Predictions of a model fitted to DFT for known or invented materials (not first-principles results):

MgBe2Te3 [Cc]; ML-r2SCAN+rVV10 and r2SCAN; total infrared intensity 2180 km/mol
CsLiGa2H8 [R-3]; ML-r2SCAN and HSE06; strongest infrared line 1280 cm-1
strontium titanium tungsten oxide SrTiWO<sub>6</sub> [P-31c, #163]; ML-DFT (r2SCAN); elastic constant (C12) 121 GPa
cubic lanthanum aluminate (110)/SiC<sub>2</sub>N<sub>4</sub>(110) heterojunction, lattice match 2; ML-r2SCAN+rVV10 with HSE06 band edges; conduction offset (film less substrate) -1.0 eV